Estimated by a model fitted to DFT

α-Al2O3, first-neighbour pair formed by a single Si atom replacing Al and Sn substituting for Al by estimated HSE06 (remark: shallow levels aren't counted) -> -2/-4 charge-state transition energy above the VBM 8.09 eV
wurtzite AlN, Ga-on-N substitution in the first coordination shell of a single O interstitial by surrogate HSE06 (remark: shallow levels aren't counted) -> energy of the +4/+3 transition above the valence band top 0.64 eV
anatase TiO2, Nb_Ti-Cu_i pair by ML-estimated HSE06 (remark: shallow levels aren't counted) -> thermodynamic +3/+2 level above the valence band 1.92 eV
α-quartz SiO2, substitutional S on the O sublattice paired with interstitial F by surrogate HSE06 (remark: shallow levels aren't counted) -> +2/+1 level relative to the VBM 0.43 eV
cubic BN, C on N's site next to Zr on B's site by ML-HSE06 (remark: shallow levels aren't counted) -> transition level above valence band (0/-1) 5.63 eV
zinc-blende InP, Mg_In-N_i complex by ML-HSE06 (remark: shallow levels aren't counted) -> thermodynamic 0/-1 level above the valence band 1.01 eV
monoclinic ZrO2 (space group P21/c), La in place of one Zr atom paired with S in place of one O atom by ML-estimated HSE06 (remark: shallow levels aren't counted) -> thermodynamic +5/+3 level above the valence band 1.16 eV
β-Ga2O3, P in place of one O atom next to Sn on the Ga site by surrogate HSE06 (remark: shallow levels aren't counted) -> +2/0 level, VBM-referenced 2.08 eV